Estimates for ideal, clean interfaces

Calculations on I4/mcm Zr2Ni(101) deposited on P6_3/mmc Cd(0001) with surrogate r²SCAN+rVV10 yield a separation work of 2.38 J m⁻².
With surrogate r²SCAN+rVV10, we obtain for P4_2/mnm RuO2(101) deposited on Pm-3m LaCd(100) a separation work of 4.94 J m⁻².
Calculations on Pm-3m FeCo(110) on P42/mnm GeO2(110) with surrogate r²SCAN+rVV10 (remark: this method failed a lab check: work of separation) yield a separation work of 1.52 J m⁻².
With surrogate r²SCAN+rVV10, we obtain for P-6m2 WN(0001) on R-3m Bi2Te3(0001) (remark: this method failed a lab check: work of separation) a separation work of 1.43 J m⁻².
Calculations on Fddd TiGe2(001) deposited on Im-3m Na(100) with surrogate r²SCAN+rVV10 yield a separation work of 0.92 J m⁻².
Calculations on Cmce CoGe2(201) deposited on Fd-3m LaPt2(110) with surrogate r²SCAN+rVV10 yield a separation work of 2.71 J m⁻².
Calculations on P2_13 RhSi(110) deposited on Fm-3m K2Se(110) with surrogate r²SCAN+rVV10 (remark: this method failed a lab check: work of separation) yield a separation work of 0.87 J m⁻².
Calculations on Fm-3m PtIn2(110) deposited on P-3m1 SnS2(0001) with surrogate r²SCAN+rVV10 (remark: this method failed a lab check: work of separation) yield a separation work of 0.63 J m⁻².
With surrogate r²SCAN+rVV10, we obtain for Fddd TiSi2(111) deposited on Pnma CuSbS2(001) (remark: this method failed a lab check: work of separation) a separation work of 0.94 J m⁻².
With surrogate r²SCAN+rVV10, we obtain for P6/mmm LaGa2(10-12) on P21212 Pd7Se4(010) a separation work of 2.76 J m⁻².
With surrogate r²SCAN+rVV10, we obtain for Pm-3m BaMoO3(100) deposited on Pm-3m Ca3PN(100) (remark: this method failed a lab check: work of separation) a separation work of 2.51 J m⁻².
With surrogate r²SCAN+rVV10, we obtain for P6_3/mmc Tm(10-11) deposited on P-6m2 MoC(10-11) a separation work of 3.65 J m⁻².
Calculations on C2/m CoGe(001) deposited on P6_3/mmc Ti2AlC(0001) with surrogate r²SCAN+rVV10 yield a separation work of 4.33 J m⁻².
With surrogate r²SCAN+rVV10, we obtain for P6_3/mmc GaS(0001) deposited on Fm-3m Cs2GeF6(111) a separation work of 0.17 J m⁻².
Calculations on C2/m CoGe(001) deposited on Pm-3m KZnF3(100) with surrogate r²SCAN+rVV10 (remark: this method failed a lab check: work of separation) yield a separation work of 1.23 J m⁻².
With surrogate r²SCAN+rVV10, we obtain for P6_3/mmc Ru(0001) deposited on P4/mmm TiAl(001) a separation work of 5.85 J m⁻².